Estimated by a model fitted to DFT

Within ML-estimated r2SCAN+rVV10, orthorhombic ZrSi(010) on a cubic K(100) substrate is found to have an interface separation energy of 0.99 J m⁻². Within ML-estimated r2SCAN+rVV10, orthorhombic PdSi(011) on a cubic ZrMo2(100) substrate is found to have an interface separation energy of 4.36 J m⁻². tetragonal Sn(101) on an orthorhombic MgTe2O5(110) substrate was studied in ML-estimated r2SCAN+rVV10 (remark: this method failed a lab check: work of separation), where its interface separation energy equals 0.49 J m⁻². Within ML-estimated r2SCAN+rVV10, R-3m CdCl2(0001) on Fm-3m PbTe(111) is found to have an interface separation energy of 0.14 J m⁻². Within ML-estimated r2SCAN+rVV10, orthorhombic Ag3Sn(001) on a cubic ThTe(100) substrate is found to have an interface separation energy of 2.64 J m⁻². Within ML-estimated r2SCAN+rVV10, cubic Si(100) on an orthorhombic PtGeSe(100) substrate is found to have an interface separation energy of 2.05 J m⁻². cubic BaMoO3(110) on a monoclinic Ga2Se3(010) substrate was studied in ML-estimated r2SCAN+rVV10 (remark: this method failed a lab check: work of separation), where its interface separation energy equals 1.07 J m⁻². hexagonal Al5C3N(0001) on a rhombohedral Ca2AsI(0001) substrate was studied in ML-estimated r2SCAN+rVV10, where its interface separation energy equals 0.22 J m⁻².